According to ML-r2SCAN with hybrid band edges, amorphous Hf0.8P0.2O1.8N0.2 on 4H-SiC (remark: a learned potential made the glass; this method failed a lab check) has an electron barrier height of 1.2 eV.